Surrogate-model predictions

Calculations on the In_Si–V_Si complex, q = -2 in silicon with surrogate r2SCAN yield a kinetic barrier to long-range diffusion of 1.97 eV.
With ML-estimated r2SCAN, we obtain for vacancy-mediated Mo diffusion in ZrO2 in P21/c (monoclinic, on Zr's site, paired with a vacancy of Zr, charge -2) an energy barrier for diffusion (excluding formation) of 3.1 eV.
With ML-predicted r2SCAN, we obtain for Fe_i carrying total charge +1 in rhombohedral LiTaO3 a migration barrier of 1.24 eV.
With ML-r2SCAN, we obtain for Cl_C–V_C pair in charge state -2 in SiC (4H) a long-range migration barrier of 3.81 eV.
Calculations on Zr interstitial with charge +1 in zinc-blende CdTe with ML-predicted r2SCAN yield a kinetic barrier to long-range diffusion of 1.26 eV.
Calculations on As_int with charge -1 in YF3 (orthorhombic) with estimated r2SCAN yield a rate-limiting migration barrier of 0.58 eV.
Calculations on N_i carrying total charge -3 in rutile SnO2 with estimated HSE06 yield a migration enthalpy of 1.5 eV.
Calculations on the -6 state of vacancy-assisted Zn on Ti sites (with V_Ti) in TiO2 (anatase) with ML-predicted HSE06 yield a migration enthalpy of 2.08 eV.